ML estimates for real and hypothetical materials:

ML-r2SCAN with HSE06 band edges predicts that interstitial hydrogen in MgTiO3 in R-3, no. 148 (remark: further charges may be stable) has a transition level above valence band (+1/0) of 4.2 eV.